Machine-learning estimates, not calculations

We ran ML-estimated r2SCAN+rVV10 on the cubic La(100)/tetragonal MnIr(112) interface and found that its W_sep is 3.3 J m⁻².
We ran ML-estimated r2SCAN+rVV10 on the hexagonal Co(0001)/rhombohedral YOF(0001) interface (remark: this method failed a lab check: work of separation) and found that its W_sep is 0.5 J m⁻².
We ran ML-estimated r2SCAN+rVV10 on the fcc Pd(100)/hexagonal NiSb(101̄1) interface and found that its W_sep is 3.5 J m⁻².
We ran ML-estimated r2SCAN+rVV10 on P-3m1 ZrTe2(0001) on Pnma BiF3(101) (remark: this method failed a lab check: work of separation) and found that its W_sep is 0.2 J m⁻².
When Cmcm YGe(001) on R-3m Cs2O(0001) is calculated with ML-estimated r2SCAN+rVV10 (remark: this method failed a lab check: work of separation), the W_sep is 0.3 J m⁻².
We ran ML-estimated r2SCAN+rVV10 on a film of Sb(0001) on fluorite-type CaF₂(110) (remark: this method failed a lab check: a work of adhesion's change between two substrates) and found that its W_sep is 0.3 J m⁻².
We ran ML-estimated r2SCAN+rVV10 on the 4H SiC(101̄0)/wurtz-stannite Cu₂HgSiS₄(110) interface and found that its W_sep is 1.8 J m⁻².
When the trigonal Ti₃O(0001)/hexagonal BeO(0001)B interface is calculated with ML-estimated r2SCAN+rVV10 (remark: this method failed a lab check: work of separation), the W_sep is 3.3 J m⁻².
When the orthorhombic ZrPtGe(001)/fcc Au(110) interface is calculated with ML-estimated r2SCAN+rVV10, the W_sep is 2.8 J m⁻².
When the hexagonal Ti₂GaC(0001)/tetragonal Cu₂ZnGeSe₄(101) interface is calculated with ML-estimated r2SCAN+rVV10 (remark: this method failed a lab check: work of separation), the W_sep is 3.5 J m⁻².
When the tetragonal Sn(101)/trigonal ZrS₂(0001) interface is calculated with ML-estimated r2SCAN+rVV10 (remark: this method failed a lab check: work of separation), the W_sep is 0.5 J m⁻².
When Fm-3m VN(100) on C2/m Ni3Sn4(20-1) is calculated with ML-estimated r2SCAN+rVV10, the W_sep is 1.2 J m⁻².
When the cubic YPd₃(100)/orthorhombic SrCaGe(001) interface is calculated with ML-estimated r2SCAN+rVV10 (remark: this method failed a lab check: work of separation), the W_sep is 2.3 J m⁻².
When P63/mmc Ru(10-11) on I4/mcm Mo5Si3(110) is calculated with ML-estimated r2SCAN+rVV10, the W_sep is 5.4 J m⁻².
When the fcc Rh(100)/cubic CuI(111)B interface is calculated with ML-estimated r2SCAN+rVV10 (remark: this method failed a lab check: work of separation), the W_sep is 1.7 J m⁻².
We ran ML-estimated r2SCAN+rVV10 on the rhombohedral B₆As(101̄1)/cubic Si(111) interface and found that its W_sep is 2.5 J m⁻².
When TiAl(101) on SiO2(001) (α-cristobalite structure) is calculated with ML-estimated r2SCAN+rVV10 (remark: this method failed a lab check: a work of adhesion's change between two substrates), the W_sep is 2.4 J m⁻².
We ran ML-estimated r2SCAN+rVV10 on the hexagonal Mo₂GaC(101̄2)/hexagonal Zr(101̄0) interface and found that its W_sep is 4.5 J m⁻².
We ran ML-estimated r2SCAN+rVV10 on Ga(010) on Nb2O5(110) (B-type pentoxide structure) (remark: this method failed a lab check: a work of adhesion's change between two substrates) and found that its W_sep is 0.9 J m⁻².
We ran ML-estimated r2SCAN+rVV10 on Fm-3m SnF3(100) on F-43m HfPdSn(100) and found that its W_sep is 1.1 J m⁻².
We ran ML-estimated r2SCAN+rVV10 on C2/m CoGe(001) on Fm-3m La(111) and found that its W_sep is 3.6 J m⁻².
We ran ML-estimated r2SCAN+rVV10 on a film of TiAl(101) on Ga₂O₃(010) (β-gallia type) (remark: this method failed a lab check: a work of adhesion's change between two substrates) and found that its W_sep is 3.1 J m⁻².
We ran ML-estimated r2SCAN+rVV10 on Pmc21 AlInN2(100) [wurtzite (11-20)] on P-4m2 AlGaAs2(112) [zincblende (110)] and found that its W_sep is 1.5 J m⁻².
When P4/nmm LaOF(100) on Pnnm FeAs2(101) is calculated with ML-estimated r2SCAN+rVV10, the W_sep is 0.9 J m⁻².